Mg(IO₃)(OH) in #9 by ML-r2SCAN and r2SCAN+rVV10 → ε∞ 3.14
TiSe2As6 in Fdd2 by ML-DFT-HSE06 → ε∞ 11.7